# Surrogate-model predictions for real and hypothetical materials (not calculations)

With ML-r²SCAN+rVV10, we obtain for H17C22SN7 in #4 a formation energy of 0.11 eV/atom.
Calculations on Zn5Ca2Sr3Ba5P10 in #5 with ML-r²SCAN yield a static dielectric constant of 19.6.